Estimates only: a machine-learned model predicted what each named method would give, and no value below is a calculation or measurement. Some random noise has been added.

For substitutional S on the As site and the Br-on-As substitution in adjacent positions in the AlAs (F-43m) lattice (remark: all defects neutral), the binding energy at the ML-HSE06 level of theory is 0.5 eV.
Method: ML-HSE06; property: cumulative binding energy; structure: a vacant site bordered by one In and one Ga in substitutional positions in Ge (remark: all defects neutral); value: about 1.49 eV.
In ML-r2SCAN, the interface segregation energy (lowest-energy interface site minus semiconductor bulk site) associated with Nb at an interstitial site at the interface that Si(111) forms with Mo (remark: an idealized interface) is -1.9 eV.
For the dopant segregation energy (positive if the dopant prefers the semiconductor interior to every interface site) for a single Mo interstitial at the junction of Pd and SiGe(110) (remark: an idealized interface), the ML-r2SCAN value is -2.3 eV.
Using ML-HSE06, we find that the pair binding energy (neutral charge states, negative if unbound) for the Ru-on-Ge substitution and an extra S atom between lattice sites side by side in SiGe (F-43m) is 1.1 eV.
Here the neutral-state binding energy for the Na_i defect adjacent to Cl on the Sb sublattice in zinc-blende GaSb is given by ML-HSE06 as 0.68 eV.
When interstitial Ag and the Cu interstitial on neighbouring sites in Ge is treated with ML-HSE06, the association energy (energy released on pairing, with all species neutral) is 0.42 eV.
Modelling SiGe with W occupying one Ge site sitting right next to substitutional Pt on the Si site with ML-HSE06, one finds that the pair stabilization energy (energy saved by combining two neutral defects into a neutral complex) is 1.0 eV.
If you need the pair binding energy for the Ag_Ge substitutional defect as a nearest neighbour of Si on a host lattice site in germanium (remark: all defects neutral), ML-HSE06 gives -0.35 eV.
With exchange and correlation described by ML-HSE06, the binding energy for the Ba-on-Si substitution and Be occupying one Ge site on neighbouring sites in SiGe, ordered as zinc blende (the real alloy is random) (remark: all defects neutral) is 1.8 eV.
Within the ML-HSE06 approximation, the pair dissociation energy (energy needed to split the neutral pair into isolated neutral defects) for interstitial Zr next to a vacancy left by a missing O atom in wurtzite ZnO takes the value about 0.9 eV.
